{"compound": "P42/mnm TiO2(110) on Fm-3m Cs2PtCl6(110)", "method": "ML-r2SCAN+rVV10 with HSE06 band edges", "VBM of TiO2 relative to Cs2PtCl6 [eV]": -0.15}